Rb$_{2}$AgAsS$_{4}$ [Fddd, #70]; ML-DFT (r2SCAN); m$_{e}$*: 0.89 mₑ